Surrogate-model predictions

FeP$_{2}$ (001) covered by Fe$_{4}$N (110) by estimated r2SCAN+rVV10 (remark: this method failed a lab check: work of separation) -> work of interfacial separation 3.45 J m-2
B$_{6}$O (01-12) covered by La$_{4}$Ti$_{3}$O$_{12}$ (10-14) by estimated r2SCAN+rVV10 -> work of interfacial separation 1.78 J m-2
Ga$_{4}$GeO$_{8}$ (20-1) covered by TiRu (111) by estimated r2SCAN+rVV10 (remark: this method failed a lab check: work of separation) -> work of interfacial separation 1.69 J m-2
BaMg$_{2}$P$_{2}$ (0001) covered by ZnTe (111)A by estimated r2SCAN+rVV10 -> work of interfacial separation 0.91 J m-2
Co$_{2}$Al$_{9}$ (101) covered by Cu$_{2}$SnTe$_{3}$ (101) by estimated r2SCAN+rVV10 -> work of interfacial separation 1.66 J m-2
YF$_{3}$ (111) covered by LuMg (110) by estimated r2SCAN+rVV10 (remark: this method failed a lab check: work of separation) -> work of interfacial separation 1.25 J m-2
Sr$_{2}$Nb$_{5}$O$_{9}$ (001) covered by Mo$_{2}$B (211) by estimated r2SCAN+rVV10 -> work of interfacial separation 2.05 J m-2
LaOS (201) covered by MoGe$_{2}$ (001) by estimated r2SCAN+rVV10 (remark: this method failed a lab check: work of separation) -> work of interfacial separation 1.45 J m-2
PbS (111) covered by Cs$_{2}$O (0001) by estimated r2SCAN+rVV10 -> work of interfacial separation 0.39 J m-2
Fm-3m ScS(100) on R-3m KDyS2(10-14) by estimated r2SCAN+rVV10 (remark: this method failed a lab check: work of separation) -> work of interfacial separation 0.62 J m-2
BAs (110) covered by ThRh$_{3}$ (110) by estimated r2SCAN+rVV10 (remark: this method failed a lab check: work of separation) -> work of interfacial separation 3.19 J m-2
LaCuO$_{2}$ (01-12) covered by BaAg$_{2}$ (011) by estimated r2SCAN+rVV10 (remark: this method failed a lab check: work of separation) -> work of interfacial separation 0.81 J m-2
P (010) covered by HfRu (110) by estimated r2SCAN+rVV10 (remark: this method failed a lab check: work of separation) -> work of interfacial separation 2.45 J m-2
PtGe$_{2}$ (110) covered by TaS$_{2}$ (0001) by estimated r2SCAN+rVV10 -> work of interfacial separation 0.67 J m-2
Ta$_{2}$C (0001) covered by Cu$_{3}$Au (100) by estimated r2SCAN+rVV10 -> work of interfacial separation 4.74 J m-2
Mg (10-10) covered by Pd$_{7}$Se$_{4}$ (010) by estimated r2SCAN+rVV10 -> work of interfacial separation 2.76 J m-2
P-421c Pd4Se(100) on Immm Na2PtO2(001) by estimated r2SCAN+rVV10 (remark: this method failed a lab check: work of separation) -> work of interfacial separation 1.12 J m-2
R-3m LiRhO2(10-14) on P-4m2 AlInAs2(100) [zincblende (110)] by estimated r2SCAN+rVV10 -> work of interfacial separation 2 J m-2
cubic ZnS (110) covered by Pd$_{2}$Ge (10-10) by estimated r2SCAN+rVV10 (remark: this method failed a lab check: work of separation) -> work of interfacial separation 1.07 J m-2
rhombohedral MoS$_{2}$ (0001) covered by MgB$_{9}$N (0001) by estimated r2SCAN+rVV10 -> work of interfacial separation 0.72 J m-2
Fm-3m Ag(100) on Fm-3m Pb(100) by estimated r2SCAN+rVV10 -> work of interfacial separation 1.48 J m-2
Nb$_{2}$B$_{3}$ (010) covered by fcc Co (111) by estimated r2SCAN+rVV10 -> work of interfacial separation 4.4 J m-2
Fm-3m CoO(100) on P42/mnm GeO2(110) by estimated r2SCAN+rVV10 -> work of interfacial separation 1.04 J m-2
ZrH$_{2}$ (112) covered by Fe (110) by estimated r2SCAN+rVV10 -> work of interfacial separation 2.87 J m-2
SrO (100) covered by BaNb$_{4}$O$_{6}$ (001) by estimated r2SCAN+rVV10 (remark: this method failed a lab check: work of separation) -> work of interfacial separation 1.07 J m-2
ZnTe (111)A covered by Cd (0001) by estimated r2SCAN+rVV10 (remark: this method failed a lab check: work of separation) -> work of interfacial separation 0.47 J m-2
Fm-3m Ca(111) on I4/mcm Zr2Si(101) by estimated r2SCAN+rVV10 -> work of interfacial separation 1.8 J m-2
P6/mmm YB2(10-10) on Pnma Ca3AsN(110) by estimated r2SCAN+rVV10 (remark: this method failed a lab check: work of separation) -> work of interfacial separation 2.26 J m-2
CuPd (110)/CeO$_{2}$ (110) interface by estimated r2SCAN+rVV10 (remark: this method failed a lab check: a work of adhesion's change between two substrates) -> work of separation (WoS) 1.55 J m-2
Pm-3m FeRh(111) on Fm-3m SrO(100) by estimated r2SCAN+rVV10 (remark: this method failed a lab check: work of separation) -> work of interfacial separation 2.05 J m-2
Rh (111)/ZnF$_{2}$ (100) interface by estimated r2SCAN+rVV10 (remark: this method has passed no lab check, and failed one on pairs that react) -> work of separation (WoS) 0.64 J m-2
P6/mmm VB2(10-11) on R-3m RbYS2(10-14) by estimated r2SCAN+rVV10 (remark: this method failed a lab check: work of separation) -> work of interfacial separation 0.83 J m-2